Throughout this document, values are a machine-learned model's estimates of what the named functional would produce, not calculations or measurements. Some random noise has been added.

Going by ML-r2SCAN+rVV10, the relaxed work of adhesion for Na(110) on tetragonal zirconia-type ZrO2(101) with a sheet density of 5.3e14 H atoms per cm² trapped beneath the film (remark: this method failed a lab check: a work of adhesion's change between two substrates) should be 0.8 J/m².
Within ML-r2SCAN, the segregation energy (negative when the best interface site is more stable than a site inside the semiconductor) for an interface between LaB6 and Si(001) containing Sn substituting for Si (remark: an idealized interface) comes to about -0.7 eV.
In the case of the Sr/Ge(111) interface with one Mg atom in place of a host Ge atom (remark: an idealized interface), the interface segregation energy (referenced to the dopant inside the semiconductor, negative if the best interface site attracts it) from ML-r2SCAN is -0.34 eV.
What does ML-HSE06 give for the neutral-state binding energy of the H interstitial in the first coordination shell of one Sb atom in place of a host C atom in 4H-SiC? about 0.7 eV.
The ML-HSE06 result for the binding energy of the added interstitial of the defect in germanium made by adding an extra F atom between lattice sites to a monovacancy with one B substituted in its first shell (remark: all defects neutral) is 2.48 eV.
ML-r2SCAN | the In(101)-on-rock salt-type NaF(001) interface carrying a sheet density of 7.0e14 Al atoms per cm² (remark: not checked against measurements) | relaxed work of adhesion | 0.30 J/m2
Next is the CuAu(101)/molybdenum disilicide-type WSi2(101) junction incorporating C at a coverage of 1/3 ML (remark: this method has passed no lab check, and failed one on pairs that react), where ML-r2SCAN+rVV10 puts the relaxed work of adhesion at 2.3 J/m².
Question: For SiGe, ordered as zinc blende (the real alloy is random) with one Hf atom in an interstitial position sitting right next to an extra N atom between lattice sites, what is the neutral complex binding energy in ML-HSE06? Answer: 2.4 eV.
Checked the ML-r2SCAN interfacial work of separation for Mo(110) on Co-ended CoSi(111) (FeSi structure) with 7.0e14 atoms/cm² of Al where the two meet (remark: not checked against measurements) and got 2.79 J/m².
In ML-HSE06, the total cluster binding energy associated with a complex of one vacancy and three B and one Be on adjoining lattice sites in Si (Fd-3m) (remark: all defects neutral) is about 3.2 eV.
Result for a pair of adjacent defects in silicon comprising an extra Al atom between lattice sites and the Y_Si substitutional defect, ML-HSE06 level, association energy (energy released on pairing, with all species neutral): about 2.82 eV.
When Pd at an interstitial site at the plane of contact between Mg (hcp) and Si(111) (remark: an idealized interface) is treated with ML-r2SCAN, the bulk-to-interface segregation energy is about -2.6 eV.
For a system consisting of the complex formed when the Cu_i defect joins a vacancy with two B on neighbouring lattice sites in germanium, the ML-HSE06 capture energy (drop in energy on adding one neutral interstitial to the neutral cluster) is 3.20 eV.
For the nearest-neighbour pair of one W atom in an interstitial position and the Al_i defect in ZnTe (F-43m) (remark: all defects neutral), ML-HSE06 gives the pairwise binding energy as about 1.4 eV.
The ML-HSE06 value of the neutral binding energy (referenced to the two isolated neutral defects, positive if pairing is favoured) for a complex of the H_i defect and one Zr atom in place of a host Ge atom at nearest-neighbour separation in Ge (Fd-3m) is 1.50 eV.
